Within ML-r2SCAN+rVV10, the InP(110) (F-43m)/SnO$_{2}$(100) (P4$_{2}$/mnm) interface (remark: this method failed a lab check) is found to have a work of separation of 0.95 J/m².